Task: estimate the ML-r2SCAN result for a (0001)-oriented surface of Y2S3 (yttrium sulfide) (R-3c, #167).
Answer: VBM depth below vacuum 7.53 eV

Q: What does ML-r2SCAN give for Na2Cd2O3 (R-3m, #166)?
A: The bulk modulus is 92 GPa.